Dy1 Nb5 Ta6 Zn1 (space group Pnnm) was studied in ML-r²SCAN, where its bulk modulus B equals 153 GPa.